Surrogate-model predictions

When a nearest-neighbor Oᵢ–Be_{B} pair in hexagonal boron nitride is calculated with ML-estimated HSE06 hybrid DFT, the E_b (positive means attraction) for (Be_{B}-Oᵢ)¹⁻ formed from Be_{B}¹⁻ + Oᵢ⁰ is 0.69 eV.
When a nearest-neighbor Y_{Mg}–Ga_{Mg} pair in B1 magnesium monoxide is calculated with ML-predicted HSE06 hybrid DFT, the E_b (positive means attraction) for (Ga_{Mg}-Y_{Mg})²⁺ formed from Ga_{Mg}¹⁺ + Y_{Mg}¹⁺ is -0.37 eV.